Machine-learning estimates, not calculations

| crystal | system | functional | remark | transition level above valence band (-1/-2) [eV] |
|---|---|---|---|---|
| ferroelectric orthorhombic HfO2 | complex formed by interstitial Ni and interstitial Co | ML-predicted hybrid DFT (HSE06) | shallow levels aren't counted | 5.43 |